ML estimates for real and hypothetical materials (not simulated directly).

Calculations on Ba₃Hf₄Zr₄Ga (space group Pbam) with ML-r2SCAN yield an absorption of a small sphere in water (700 to 1350 nm) of 5.02 μm²/μm³.
Calculations on La₉Gd₄Y₃Cl₁₆O₁₆ (space group P4/mmm) with ML-r2SCAN yield a volume of 20.1 Å³/atom.
With ML-r2SCAN+rVV10, we obtain for Pr₂PtPdO (space group P4/mmm) a states at Fermi level with spin-orbit coupling of 0.392 per eV per atom.
With ML-r2SCAN shifted to the HSE06 gap, we obtain for Na₃Sr₂PaO₆ (space group C2/m) a refractive index at 589 nm of 1.79.
Calculations on SrGaSbS₄O₆ (space group C2) with ML-r2SCAN yield a cohesive energy with spin-orbit coupling of 4.35 eV/atom.
With ML-r2SCAN, we obtain for Bi₂AsO₂ (space group I4/mmm) a magnetic moment of 0.000 μB/atom.
Calculations on H on S's site in Cu2MgSiTe3S (space group Cm) (in the growth that favours it most) with ML-r2SCAN+rVV10 with HSE06 band edges (remark: further charges may be stable) yield a formation energy with Fermi level at valence band top (charge +1) of 1.64 eV.
Calculations on MgIrIn₄ (space group I4/mcm) with ML-r2SCAN yield a mean sound speed of 1.92 km/s.
Calculations on LuTa2FeO8 (space group C2/m) with ML-r2SCAN yield a mean field temperature of 91 K.
With ML-r2SCAN+rVV10 shifted to the HSE06 gap, we obtain for Ba₂HgSbAs (space group Cmc2₁) a birefringence at long wavelengths of 0.36.
With ML-HSE06 + spin-orbit coupling, we obtain for a CdS/In₀.₆₂₅Al₀.₃₇₅As₀.₅₆₂₅Sb₀.₄₃₇₅ heterostructure, strained to MgS₀.₅Se₀.₅ (110) an estimated second layer's gap of 0.74 eV.
Calculations on Cs₂NaSbF₆ (space group Pc) with ML-r2SCAN+U yield an estimated least direct gap slope with log volume of -0.07 eV.